{"compound": "YAgSn2Se4", "space_group": "P2/m", "method": "ML-r²SCAN with spin–orbit coupling", "SOC-induced valence-band spin splitting [meV]": 0.00}
{"compound": "Ta10Ge3Rh15C8", "space_group": "P-31m", "method": "ML-r2SCAN", "R at λ = 650 nm [%]": 56.2}
{"compound": "La5Sb4S", "space_group": "R-3m", "method": "ML-r2SCAN", "net magnetization [μB/atom]": 0.000}
{"compound": "BiAu2Zn3", "space_group": "Cmmm, no. 65", "method": "ML-r2SCAN", "unscreened Drude plasma frequency ħω_p [eV]": 6.76}
{"compound": "CdSe", "space_group": "Pnma, no. 62", "method": "ML-r²SCAN+rVV10", "max. phonon frequency [cm⁻¹]": 214}
{"compound": "Rb14BeAg7Au7Cl44", "space_group": "P-1, no. 2", "system": "temp. 300 K", "method": "ML-r²SCAN+rVV10", "phonon thermal conductivity for a grain size of 100 nm [W/mK]": 0.337}
{"compound": "KCd2BSe4", "space_group": "I-4, no. 82", "method": "ML-r²SCAN+rVV10", "cohesive energy per atom [eV atom⁻¹]": 3.23}
{"compound": "Sr2MoO4(TeO3)", "space_group": "P2_1, no. 4", "method": "ML-r2SCAN", "energy-harvesting figure of merit FOM_max [GPa]": 0.77}
{"compound": "Ti3VTe8", "space_group": "R-3m, no. 166", "method": "ML-r2SCAN", "Young's modulus E [GPa]": 33.1}
{"compound": "Sc8RhPt2", "space_group": "C2/m, no. 12", "method": "ML-r2SCAN", "remark": "probably metallic, and in good metals electrons carry most of the heat", "theoretical minimum κ_L [W/mK]": 0.690}
{"compound": "Fr3NbF8", "space_group": "I-42m, no. 121", "method": "ML-r2SCAN", "hole effective mass in the ab plane [m_e]": 13.4}
{"compound": "Ba7Ca5", "space_group": "C2/m, no. 12", "method": "ML-r2SCAN", "unscreened Drude plasma frequency ħω_p [eV]": 1.51}